Surrogate-model predictions

We ran ML-r²SCAN+rVV10 on P6/mmm HfB2(10-11) on Pm-3m PrHg(110) and found that its work of separation (WoS) is 2.25 J/m².